Estimates, from a fitted model

compound | ML-estimated Debye temperature [kelvin]
LiPrSb₁.₄As₀.₆: 260
Sm₇Ru₃: 180
MgH₅C₂SF₃O₅: 330
MgSrBi₂: 160
TbPt₂P₂C: 280
RbCoSe₂: 200
Be₀.₇₅Mo₀.₂₅: 760
BaPdSn₂: 210
Ti2Ir: 330
HfAu₂Al: 160
Fe₀.₂₃Rh₁.₇₇: 450
H₄Os₂I: 210
Au0.62Pd0.38Te2: 180
CaHgGe: 230
YbMg: 190
Gd3Sc: 190
BaCs2SnS2Se2: 150
Lu₂CoRh₈: 320
Li₀.₀₅Ag₀.₉₅InSe₂: 170
Mn₂.₆₆Co₀.₀₅B₂Rh₄.₉₅: 360
Nb20.4Ru5.7Ge3.05Si0.85: 400
Cs₂Pd₃Se₄: 130
SrGa0.8In0.2Ge: 260
Sr₃CaNi₈As₈: 260
La₂AlCo₉: 280
Cd₂PdSi₃ (space group #191): 310
Nb0.8Ni0.3Co0.7Sb (space group F-43m): 340
Ce₉In₅Ru₄: 170
Pt₃Rh: 280
Sb12AsRh4: 270
V0.98Mn0.02: 400
SnRu3C: 360